crystal  space group  system  method  remark  result
PbFeSi<sub>2</sub>O<sub>6</sub>  P2<sub>1</sub>/c, No. 14  -  ML-r²SCAN+U  -  maximum on-site magnetic moment 3.4 μB
SrB5O7F3  Cmc21  at 300 K  ML-r2SCAN  -  median heat-carrier speed 2.4 km/s
BaGa<sub>8</sub>Cu<sub>9</sub>Ag<sub>2</sub>Ir<sub>4</sub>  P2/m, No. 10  -  ML-r2SCAN  -  Debye characteristic temperature from the first moment of the phonon spectrum 277 K
PdSb<sub>2</sub> deposited on AlGaN<sub>2</sub> (000-1)  -  -  ML-r²SCAN with HSE06 band edges  this method failed a lab check  p-type SBH 1.6 eV
LiSeO<sub>3</sub>F  P2<sub>1</sub>, No. 4  -  ML-r2SCAN  -  mean sound speed 2.2 km/s
NiAs(10-10) grown on Tl2PtCl6(100), lattice match 3  -  -  ML-r²SCAN+rVV10  -  shortest distance across the interface 3.1 Å
Cs<sub>7</sub>Rb<sub>7</sub>Hf<sub>2</sub>Mn<sub>2</sub>I<sub>11</sub>Cl<sub>11</sub>  R3, No. 146  -  ML-r²SCAN+U+rVV10  -  m<sub>e</sub>* (∥ ab) 10 m0
Ag<sub>2</sub>GaInSe<sub>4</sub>  I-4, No. 82  -  ML-r²SCAN+rVV10  -  P-wave velocity V<sub>P</sub> 3.6 km/s